According to ML-r2SCAN+rVV10, P4/nmm LaCuOS(001) on 4H SiC(10-10) has a shortest distance across the interface of 2.0 Å.
According to ML-r2SCAN+U, a neutral O-site vacancy in Sn$_2$Mg$_3$O$_8$ (R$\bar{3}$m) (O-rich regime) has a Δμ$_{tot}$ of -0.1 μ_B.
According to ML-DFT-r2SCAN, Rh$_4$ZrSr$_5$ (P4/mmm) has an average interband ε₂ between 800 and 2500 nm of 33.
At the ML-r2SCAN+rVV10 and r2SCAN level, SeOF$_2$ (P2$_1$) shows a magnitude of d$_h$ of 4.2 pC/N.
According to ML-DFT-r2SCAN, NpLaO$_2$Cl$_2$ (P4mm) (at T = 300 K) has a phonon thermal conductivity parallel to c of 1.6 W/(m K).
According to ML-r2SCAN+rVV10, CdMgSe2 (Pmn21) has a κ$_L$,min of 0.47 W/(m K).
According to ML-r2SCAN with HSE06 band edges, interstitial C in GeC (R3m) (in the growth that favours it most) (remark: further charges may be stable) has a defect formation energy ΔH$_D$,q (q = 0, E$_F$ = E$_V$) of 6.2 eV.
At the ML-DFT-r2SCAN level, Cu$_2$RhNi (C2/m) shows a spectral extent of optical hyperbolicity of 0.00 eV.
At the ML-DFT-r2SCAN level, AlMoV$_2$ (Ama2) shows an α$_s$ (opaque sample) of 38 %.
At the ML-DFT-r2SCAN level, Ru$_8$Sn$_6$Ta$_3$Li (P4/mmm) shows a bulk-to-shear modulus ratio of 2.4.
According to ML-r2SCAN+rVV10, a neutral Na-site vacancy in NaAs (P6$_3$/mmc) (Na-rich regime) has an unrelaxed defect formation energy of 2.0 eV.
At the ML-r2SCAN+rVV10 and r2SCAN level, TaNaS$_6$ (Cc) shows an electron–LO-phonon coupling constant α$_e$ of 2.9.